Machine-learning estimates, not calculations

ZrSe$_{2}$(0001) [P-3m1] covered by AgAlS$_{2}$(110) [I-42d] by estimated r2SCAN+rVV10 → work of separation 0.22 J/m²
YB$_{6}$(111)/RuAl(110) interface by estimated r2SCAN+rVV10 (remark: this method has passed no lab check, and failed one on pairs that react) → work of separation 2.89 J/m²
TiTc(100) [Pm-3m] covered by Tc(10-10) [P6$_{3}$/mmc] by estimated r2SCAN+rVV10 → work of separation 5.37 J/m²
KMgH$_{3}$(110) [Pm-3m] covered by Sc$_{5}$Ge$_{3}$(10-10) [P6$_{3}$/mcm] by estimated r2SCAN+rVV10 (remark: this method failed a lab check: work of separation) → work of separation 1.84 J/m²
Pt$_{2}$Si$_{3}$(0001) [P6$_{3}$/mmc] covered by Er(0001) [P6$_{3}$/mmc] by estimated r2SCAN+rVV10 → work of separation 3.79 J/m²
AlGaN$_{2}$(100) [Pmc2$_{1}$] [wurtzite (11-20)] covered by ScS(100) [Fm-3m] by estimated r2SCAN+rVV10 (remark: this method failed a lab check: work of separation) → work of separation 2.44 J/m²
I41/amd Mo2N(101) on Fm-3m KI(100) by estimated r2SCAN+rVV10 (remark: this method failed a lab check: work of separation) → work of separation 0.49 J/m²
Sr$_{4}$P$_{2}$O(101) [I4/mmm] covered by LiNbO$_{3}$(11-20) [R3c] by estimated r2SCAN+rVV10 → work of separation 1.19 J/m²
P6/mmm TaB2(0001) on R-3m GaGeTe(0001) by estimated r2SCAN+rVV10 (remark: this method failed a lab check: work of separation) → work of separation 1.2 J/m²
KDyS$_{2}$(10-14) [R-3m] covered by LiRhO$_{2}$(10-14) [R-3m] by estimated r2SCAN+rVV10 → work of separation 1.14 J/m²
Fm-3m Na2S(111) on R3m Ga3PO7(11-20) by estimated r2SCAN+rVV10 → work of separation 1.3 J/m²
PrMg(100) [Pm-3m] covered by NbRu(111) [P4/mmm] by estimated r2SCAN+rVV10 → work of separation 3.62 J/m²
Fm-3m GeTe(110) on Pnma NdScO3(001) by estimated r2SCAN+rVV10 → work of separation 1.02 J/m²
Fm-3m LaSe(100) on Fm-3m TbAs(100) by estimated r2SCAN+rVV10 → work of separation 1.48 J/m²
Fm-3m Pt(110) on I4/mmm Bi2O2Se(112) by estimated r2SCAN+rVV10 (remark: this method failed a lab check: work of separation) → work of separation 1.86 J/m²
MgO(100) [Fm-3m] covered by LaPd$_{3}$(100) [Pm-3m] by estimated r2SCAN+rVV10 (remark: this method failed a lab check: work of separation) → work of separation 1.26 J/m²